Estimates, from a fitted model

For each compound: ML-estimated band gap [eV]; ML-estimated microhardness [GPa]; ML-estimated bulk modulus [gigapascals]; ML-estimated coefficient of thermal conductivity [W/(m K)]; ML-estimated linear thermal expansivity [10⁻⁶ K⁻¹]
Rb1.2K0.8TeI6: 1.42 0.65 12.9 0.42 40.3
NaInS1.92Se0.08: 2.84 1.50 47.5 1.5 19.7
Sr0.85Ca0.15Sb2O4: 3.21 3.06 32.5 1.6 14.0
CsCr1.84V0.16O6: 1.56 2.72 21.2 1.5 23.7
Tl2S0.1O2.9: 2.39 2.60 98 1.7 12.7
CuIn0.99Ga0.01Se2: 1.02 2.19 56 4.9 8.5
P5C9: 2.34 13.6 35.8 41 13.4
Pnma SrRbPS4: 3.87 1.48 23.0 1.0 23.1
BaReH8.99S0.01: 3.40 1.64 23.6 2.2 24.1
Dy2S2.85Se0.15: 2.67 3.53 83 1.5 11.5
C2/m La0.64Bi1.36S3: 1.07 1.61 49.8 0.68 14.6
Bi6Sr7O21: 1.97 6.3 123 1.6 11.0
R3m HgSbInTe: 0.16 1.22 43.7 1.5 7.0
Cu0.288Ag0.032In2Se3: 1.15 1.98 35.8 1.8 9.8
V2Te2O11: 2.50 6.1 55 6.0 8.9
TlGeAuS3: 2.06 1.06 25.9 0.64 15.9
Cs2AgBiBr5.4I0.6: 2.22 0.73 22.5 0.31 25.7
LiPr3Cl2O4: 5.05 3.59 80 2.2 17.0
TiCo0.7Ni0.3O3: 2.20 7.4 179 3.1 9.8
B3Cl11Ni: 3.82 1.54 13.0 1.7 26.2
P21/c AgYCs2I6: 3.29 0.81 14.5 0.31 30.3
AlGeTe: 1.47 2.18 31.3 10 9.6
TiCo0.9Ni0.1O3: 2.25 7.2 182 3.5 9.7
Na11V4RbO16: 3.64 2.72 46.7 1.9 23.5
SnAlB0.9Fe0.1O4: 2.93 7.8 92 3.1 7.4
Pnma BiFe2ErO6: 1.80 7.1 156 2.7 9.2
W3CuCs4O12: 2.64 4.40 44.7 1.5 17.2
Ia-3 Si0.99Ge0.01: 0.37 9.2 97 17 5.3
Rb2Gd4Ag4S9: 2.25 2.00 51 0.8 14.3
Sb2SiPbSe6: 1.21 1.02 31.9 0.53 15.6
BiO0.94S0.06Cl: 3.02 1.18 51 1.0 19.9
R3 H2RuTeO6: 1.86 6.1 68 3.4 13.0